Machine-learning estimates, not calculations

| Compound | Method | Remark | Work of separation W_sep [J/m²] |
|---|---|---|---|
| film of Cr3C2(001) on Bi2SiO5(110) | estimated r2SCAN+rVV10 | this method failed a lab check: work of separation | 2.05 |